In8Pb2Sn in C2/m by ML-r2SCAN => plasma frequency 6.40 eV
TaMo₂ in Cmcm, orthorhombic by ML-r2SCAN => plasma frequency 6.84 eV
Cu5Zn3 in Cmmm by ML-r2SCAN => plasma frequency 8.95 eV
Sr3Au2Zn2Sb4 in P-3m1 by ML-r2SCAN+rVV10 => plasma frequency 0.97 eV
BaF₇Ca₅ in Imm2, orthorhombic by ML-r2SCAN => plasma frequency 1.91 eV
ordered SrSn₀.₄Ge₀.₆Sb in P6̄m2, hexagonal by ML-r2SCAN => plasma frequency 2.89 eV
La₅AuGe₂ in I4/mcm, tetragonal by ML-r2SCAN => plasma frequency 1.81 eV
Sr₂GeSi₂ in C2/m, monoclinic by ML-r2SCAN => plasma frequency 2.61 eV
MgZnAg8Sb4 in P4/mmm by ML-r2SCAN => plasma frequency 3.62 eV
CaTi₄Se₈ in C2/m, monoclinic by ML-r2SCAN => plasma frequency 2.09 eV
VCrAg₂ in P4/nmm, tetragonal by ML-r2SCAN => plasma frequency 3.90 eV
BeAu₃ in Pm3̄m, cubic by ML-r2SCAN, from the Fermi surface => mean plasma frequency 7.93 eV
Sr₂Ca₃N₂ in I4̄m2, tetragonal by ML-r2SCAN, from the Fermi surface => mean plasma frequency 2.33 eV
Mg₂Pd₃Sn₂ in R3m, rhombohedral by ML-r2SCAN => plasma frequency 6.17 eV
La₄Sc₁₅Ti₃Al₁₅Au in P3m1, trigonal by ML-r2SCAN => plasma frequency 1.42 eV
Mg₆NiIr₅ in Cmmm, orthorhombic by ML-r2SCAN => plasma frequency 6.30 eV